Predictions of a model fitted to DFT for real and hypothetical materials (not simulated directly):

Crystal  Symmetry  Method  Result
tetragonal Ge5TeSe4  I4  ML-r2SCAN+rVV10  mh* 0.18 mₑ
tetragonal Au2Ca5Na8C6N12  P4/ncc  ML-DD-r2SCANH with spin-orbit coupling  estimated energy band gap 2.8 eV